ML estimates for known or invented materials

According to ML-hybrid DFT (HSE06), a vacant carbon site in orthorhombic C$_{2}$EuO$_{4}$ in Pmna (remark: further charges may be stable) has a (0/-1) acceptor level above the valence band of 1.21 eV.
According to ML-r²SCAN with HSE06 band edges, lithium replacing cadmium in monoclinic Cd$_{7}$Cu$_{2}$O$_{18}$Sr$_{7}$Zr in Pm (remark: further charges may be stable) has a (0/-1) acceptor level above the valence band of 0.54 eV.
According to ML-r²SCAN with HSE06 band edges, vanadium replacing hafnium in hexagonal Hf$_{2}$N$_{2}$Se in P6$_{3}$/mmc (remark: further charges may be stable) has a (0/-1) acceptor level above the valence band of 0.90 eV.
According to ML-r²SCAN with HSE06 band edges, vanadium replacing hafnium in monoclinic Hf$_{3}$N$_{2}$O$_{3}$ in Cm (remark: further charges may be stable) has a (0/-1) acceptor level above the valence band of 2.20 eV.
According to ML-DD-RSH-CAM, S vacancy in Cd4MgS5 in I-4m2 (remark: further charges may be stable) has a (0/-1) acceptor level above the valence band of 3.31 eV.
At the ML-hybrid DFT (HSE06) level, carbon replacing nitrogen in orthorhombic Ca$_{4}$Ge$_{2}$MgN$_{6}$ in Fddd (remark: further charges may be stable) shows a (0/-1) acceptor level above the valence band of 1.18 eV.
According to ML-hybrid DFT (HSE06), arsenic replacing tellurium in rhombohedral InTe in R3m (remark: further charges may be stable) has a (0/-1) acceptor level above the valence band of 0.01 eV.
At the ML-DD-RSH-CAM level, zinc on the sulfur site in tetragonal ordered Mg$_{0.25}$Zn$_{0.75}$S in I-42m (remark: further charges may be stable) shows a (0/-1) acceptor level above the valence band of 3.77 eV.
According to ML-hybrid DFT (HSE06), a vacant strontium site in trigonal As$_{2}$Cd$_{2}$Sr in P-3m1 (remark: further charges may be stable) has a (0/-1) acceptor level above the valence band of 0.03 eV.
According to ML-r²SCAN with HSE06 band edges, Ta on Hf's site in HfO2 in P21/c (remark: further charges may be stable) has a (0/-1) acceptor level above the valence band of 5.04 eV.
At the ML-r²SCAN+rVV10 with HSE06 band edges level, carbon replacing arsenic in orthorhombic Ag$_{3}$AsSe$_{4}$ in Pmn2$_{1}$ (remark: further charges may be stable) shows a (0/-1) acceptor level above the valence band of 0.15 eV.
At the ML-r²SCAN with HSE06 band edges level, lithium replacing beryllium in chalcopyrite BeGeP$_{2}$ (remark: further charges may be stable) shows a (0/-1) acceptor level above the valence band of 0.04 eV.
According to ML-r²SCAN+rVV10 with HSE06 band edges, chlorine replacing oxygen in monoclinic C$_{16}$H$_{12}$K$_{2}$O$_{6}$ in P2$_{1}$/c (remark: further charges may be stable) has a (0/-1) acceptor level above the valence band of 4.77 eV.
At the ML-r²SCAN+rVV10 with HSE06 band edges level, silver on the tantalum site in orthorhombic AgCs$_{2}$Se$_{4}$Ta in Fddd (remark: further charges may be stable) shows a (0/-1) acceptor level above the valence band of 1.23 eV.
At the ML-hybrid DFT (HSE06) level, platinum replacing boron in rhombohedral BInO$_{3}$ in R-3c (remark: further charges may be stable) shows a (0/-1) acceptor level above the valence band of 3.84 eV.
At the ML-r²SCAN with HSE06 band edges level, Mn on Ga's site in Ga2O3 in Pnma (remark: further charges may be stable) shows a (0/-1) acceptor level above the valence band of 3.23 eV.
According to ML-hybrid DFT (HSE06), nitrogen replacing tellurium in monoclinic ordered GeTe$_{0.5}$Se$_{0.5}$ in Pm (remark: further charges may be stable) has a (0/-1) acceptor level above the valence band of 0.00 eV.
At the ML-hybrid DFT (HSE06) level, carbon replacing phosphorus in rhombohedral CdGa$_{4}$P$_{4}$S in R3m (remark: further charges may be stable) shows a (0/-1) acceptor level above the valence band of 0.05 eV.
At the ML-DD-RSH-CAM level, phosphorus replacing sulfur in monoclinic NbS$_{3}$ in P2$_{1}$/c (remark: further charges may be stable) shows a (0/-1) acceptor level above the valence band of 0.96 eV.
According to ML-DD-RSH-CAM, lithium replacing magnesium in orthorhombic Mg$_{3}$P$_{2}$Se$_{2}$Sn in Pmmm (remark: further charges may be stable) has a (0/-1) acceptor level above the valence band of 0.37 eV.
At the ML-hybrid DFT (HSE06) level, interstitial H in Mo2O9 in P-1 (remark: further charges may be stable) shows a (0/-1) acceptor level above the valence band of 2.84 eV.
At the ML-r²SCAN with HSE06 band edges level, vanadium replacing zinc in trigonal As$_{4}$Ca$_{3}$Cu$_{2}$Zn$_{2}$ in P-3m1 (remark: further charges may be stable) shows a (0/-1) acceptor level above the valence band of 0.41 eV.
According to ML-hybrid DFT (HSE06), a vacant oxygen site in cubic O$_{6}$SiTe$_{2}$ in Pa-3 (remark: further charges may be stable) has a (0/-1) acceptor level above the valence band of 4.71 eV.
According to ML-r²SCAN with HSE06 band edges, aluminum replacing germanium in orthorhombic Ag$_{2}$GeS$_{3}$ in Cmc2$_{1}$ (remark: further charges may be stable) has a (0/-1) acceptor level above the valence band of 0.17 eV.